Surrogate-model predictions

compound; method; separation work [J m⁻²]
Rb₂CaH₄(001)/AlSb(100) junction; ML-r²SCAN+rVV10; 0.6